Machine-learning estimates for real and hypothetical materials (not first-principles results)

26.5La2O3·52.9SiO2·12.5Y2O3·8.1Al2O3 glass by an ML model of a learned potential → density 4.54 g/cm³
Ga11Ge18Si7Se64 glass by an ML model of a learned potential → density 4.06 g/cm³
Ge85Sb15 glass by an ML model of a learned potential → density 5.09 g/cm³
65.8SiO2·23.5Al2O3·10.7La2O3 glass by an ML model of a learned potential → density 3.14 g/cm³
amorphous Ge31Si5Na64 by an ML model of a learned potential → density 3.83 g/cm³
amorphous As27Sb8Se65 by an ML model of a learned potential → density 4.44 g/cm³
48.4SrO·35.2SiO2·9.9La2O3·6.6MgO glass by an ML model of a learned potential → density 4.26 g/cm³
amorphous Sb27Ga8Ge15Se50 by an ML model of a learned potential → density 5.08 g/cm³
Ge18Te82 glass by an ML model of a learned potential → density 5.43 g/cm³
36Sc2O3·43.2SiO2·7.9Y2O3·12.9TiO2 glass by an ML model of a learned potential → density 3.53 g/cm³
Ge36Si9As13Sb10Se32 glass by an ML model of a learned potential → density 4.60 g/cm³
amorphous Sc60Si26Al10Sr4 oxide by an ML model of a learned potential → density 3.40 g/cm³
Ga11Ge10As20Se59 glass by an ML model of a learned potential → density 4.33 g/cm³
amorphous Se73Ta27 oxynitride with 10% N by an ML model of a learned potential → density 4.65 g/cm³
53.1MgO·19Al2O3·17La2O3·10.9SiO2 glass by an ML model of a learned potential → density 4.03 g/cm³
53SiO2·37SrO·10MgO glass by an ML model of a learned potential → density 3.31 g/cm³
63.9SiO2·20.4La2O3·15.6Sc2O3 glass by an ML model of a learned potential → density 4.04 g/cm³
24.4Y2O3·42.5SiO2·20.5Ta2O5·12.6Al2O3 glass by an ML model of a learned potential → density 4.92 g/cm³
Al10Ge32Sb19Se39 glass by an ML model of a learned potential → density 4.82 g/cm³
Ge12As57Se9S22 glass by an ML model of a learned potential → density 3.97 g/cm³
amorphous Si48As33Y19 oxynitride with 29% N by an ML model of a learned potential → density 3.67 g/cm³
non-crystalline Ga68V8As24 by an ML model of a learned potential → density 4.70 g/cm³
Ga11Si22Sb26Te27Se14 glass by an ML model of a learned potential → density 4.91 g/cm³
48.1TiO2·42.6SiO2·9.3La2O3 glass by an ML model of a learned potential → density 3.86 g/cm³